A fitted model's guesses for possibly hypothetical materials (not calculations):

At the ML-r²SCAN with HSE06 band edges level, a silver interstitial in orthorhombic AGS (growth conditions giving the lowest defect formation energy) (remark: further charges may be stable) shows a formation energy with Fermi level at valence band top (charge 0) of 2.3 eV. At the ML-r²SCAN level, Ga9Zn2La3 [Immm] shows a resistivity times mean free path of 22 ×10⁻¹⁶ Ω m².